However they are worded, all statements below give machine-learned estimates of the named method's results, not calculations or measurements. Some random noise has been added.

In surrogate r2SCAN+rVV10, the work of adhesion (energy per area to part the interface into relaxed surfaces, leaving the impurity where the energy is lower) associated with rock salt-structured TiN(001) coated with Cu(111), with 7.0e14 O atoms per square centimetre at the boundary (remark: this method has passed no lab check, and failed one on pairs that react) is 2.13 J m-2.
Within surrogate r²SCAN, the separation energy per unit area (after relaxation, impurity kept on the side that minimizes the energy) for an interface holding a sheet density of 5.3e14 Mn atoms per cm² between Pd(001) and X2 oxyorthosilicate-structured Y2SiO5(-111) (remark: not checked against measurements) comes to 1.27 J m-2.
The surrogate r2SCAN+rVV10 data give the relaxed interfacial work of separation for the Ir(111)/rutile-structured RuO2(101) interface with O at 13.4 atoms per nm² (remark: this method has passed no lab check, and failed one on pairs that react) as 1.0 J m-2.
The predicted relaxed interfacial work of separation for the Bi(0001)/MnP-structured NiSi(111) interface after the addition of Cl at a coverage of 0.57 ML (remark: not checked against measurements), using surrogate r²SCAN, is 0.1 J m-2.
Density functional theory with surrogate r²SCAN puts the work of separation after relaxation for Pt(111) in contact with rutile-structured SnO2(101) across an interface containing 3/4 ML of H (remark: not checked against measurements) at 0.43 J m-2.
Note that the surrogate r2SCAN+rVV10 relaxed work of separation (cost per unit area of detaching the film, with the impurity on the more favourable face) for a layer of Cu(111) on a substrate of orthorhombic perovskite-structured NaTaO3(010) with F at 1/3 monolayer coverage sandwiched between them (remark: this method failed a lab check: a work of adhesion's change between two substrates) is 0.8 J m-2.
We report the surrogate r²SCAN relaxed separation work for the Ir(111)/antifluorite-structured Na2O(111) stack with 3.8 atoms/nm² of Cl between the layers (remark: not checked against measurements) as 0.5 J m-2.
The short answer is that the surrogate r²SCAN work of separation (relaxed, with the impurity staying on whichever surface gives the lower energy) for Mo(110) on bixbyite-structured Y2O3(110) with P at 13.9 atoms per nm² where the two meet (remark: not checked against measurements) is 0.68 J m-2.
